ML-DFT (r2SCAN) predicts that glassy 47.3SiO<sub>2</sub>-21.2Ta<sub>2</sub>O<sub>5</sub>-31.5HfO<sub>2</sub> (mol%) (remark: a learned potential made the glass) has a static relative permittivity ε<sub>r</sub> of 10.2. ML-DFT (r2SCAN) gives glassy Si<sub>21</sub>Sb<sub>9</sub>Te<sub>70</sub> (remark: a learned potential made the glass) a static relative permittivity ε<sub>r</sub> of 17.0. ML-DFT (r2SCAN) gives glassy 77.3ZrO<sub>2</sub>-12.9Al<sub>2</sub>O<sub>3</sub>-7.4Bi<sub>2</sub>O<sub>3</sub>-2.5Y<sub>2</sub>O<sub>3</sub> (mol%) (remark: a learned potential made the glass) a static relative permittivity ε<sub>r</sub> of 21.2. ML-DFT (r2SCAN) gives glassy 73ZrO<sub>2</sub>-27ZnO (mol%) (remark: a learned potential made the glass) a static relative permittivity ε<sub>r</sub> of 22.2. ML-DFT (r2SCAN) gives amorphous Ca51Zr49 oxynitride with 19% N (remark: a learned potential made the glass) a static relative permittivity ε<sub>r</sub> of 18.9. ML-DFT (r2SCAN) predicts that glassy Si<sub>0.82</sub>Zr<sub>0.18</sub>O<sub>1.021</sub>N<sub>0.653</sub> (remark: a learned potential made the glass) has a static relative permittivity ε<sub>r</sub> of 8.0. ML-DFT (r2SCAN) gives amorphous Ti42P39Si13Hf6 oxide (remark: a learned potential made the glass) a static relative permittivity ε<sub>r</sub> of 10.6. ML-DFT (r2SCAN) predicts that glassy 63.3ZrO<sub>2</sub>-13Y<sub>2</sub>O<sub>3</sub>-23.7HfO<sub>2</sub> (mol%) (remark: a learned potential made the glass) has a static relative permittivity ε<sub>r</sub> of 22.0. ML-DFT (r2SCAN) gives amorphous Nb50S30Al20 oxide (remark: a learned potential made the glass) a static relative permittivity ε<sub>r</sub> of 11.7. ML-DFT (r2SCAN) gives amorphous Ir51H30C19 at 2.097 g/cm³ (remark: a learned potential made the glass) a static relative permittivity ε<sub>r</sub> of 14.9. ML-DFT (r2SCAN) predicts that glassy Si<sub>0.56</sub>Al<sub>0.44</sub>O<sub>1.317</sub>N<sub>0.309</sub> (remark: a learned potential made the glass) has a static relative permittivity ε<sub>r</sub> of 6.58. ML-DFT (r2SCAN) predicts that amorphous Ga46As45Zn9 oxide (remark: a learned potential made the glass) has a static relative permittivity ε<sub>r</sub> of 9.6. ML-DFT (r2SCAN) predicts that glassy Ge<sub>35</sub>Se<sub>30</sub>Nb<sub>35</sub> (remark: a learned potential made the glass) has a static relative permittivity ε<sub>r</sub> of 19.1. ML-DFT (r2SCAN) gives amorphous Zr40In16Te44 (remark: a learned potential made the glass) a static relative permittivity ε<sub>r</sub> of 22.3. ML-DFT (r2SCAN) predicts that amorphous Sc67Na19Si14 oxide (remark: a learned potential made the glass) has a static relative permittivity ε<sub>r</sub> of 14.4. ML-DFT (r2SCAN) predicts that glassy Si<sub>69</sub>Te<sub>20</sub>H<sub>8</sub>O<sub>3</sub> (2.474 g/cc) (remark: a learned potential made the glass) has a static relative permittivity ε<sub>r</sub> of 16.8. ML-DFT (r2SCAN) predicts that amorphous Sb52Te15Se33 (remark: a learned potential made the glass) has a static relative permittivity ε<sub>r</sub> of 39.4. ML-DFT (r2SCAN) predicts that glassy 78Ta<sub>2</sub>O<sub>5</sub>-18Nb<sub>2</sub>O<sub>5</sub>-4B<sub>2</sub>O<sub>3</sub> (mol%) (remark: a learned potential made the glass) has a static relative permittivity ε<sub>r</sub> of 19.5. ML-DFT (r2SCAN) predicts that glassy Si<sub>0.65</sub>Al<sub>0.35</sub>O<sub>0.894</sub>N<sub>0.621</sub> (remark: a learned potential made the glass) has a static relative permittivity ε<sub>r</sub> of 7.29. ML-DFT (r2SCAN) gives glassy 56HfO<sub>2</sub>-44BaO (mol%) (remark: a learned potential made the glass) a static relative permittivity ε<sub>r</sub> of 15.7. ML-DFT (r2SCAN) predicts that glassy 34.1Ta<sub>2</sub>O<sub>5</sub>-51.9ZnO-14.1La<sub>2</sub>O<sub>3</sub> (mol%) (remark: a learned potential made the glass) has a static relative permittivity ε<sub>r</sub> of 19.2. ML-DFT (r2SCAN) gives glassy H<sub>45</sub>Si<sub>29</sub>C<sub>15</sub>O<sub>11</sub> (2.102 g/cc) (remark: a learned potential made the glass) a static relative permittivity ε<sub>r</sub> of 5.69. ML-DFT (r2SCAN) predicts that glassy 63.6HfO<sub>2</sub>-22.7Y<sub>2</sub>O<sub>3</sub>-7.1Al<sub>2</sub>O<sub>3</sub>-6.5TiO<sub>2</sub> (mol%) (remark: a learned potential made the glass) has a static relative permittivity ε<sub>r</sub> of 18.7. ML-DFT (r2SCAN) predicts that amorphous Ge8Sb4Se88 (remark: a learned potential made the glass) has a static relative permittivity ε<sub>r</sub> of 9.2.